Surrogate-model predictions

surrogate HSE06 hybrid DFT run on bixbyite In2O3 (Ia-3), W-Se pair (WIn–SeO) finished: complex binding energy (positive means attraction) for (Se_O–W_In)^{+5} formed from Se_O^{+2} + W_In^{+3} = -1.54 eV
ML-estimated HSE06 hybrid DFT run on monoclinic HfO2 (P21/c), interstitial Cu next to interstitial N (remark: shallow levels aren't counted) finished: (0/+1) defect level above the top of the valence band = 2.53 eV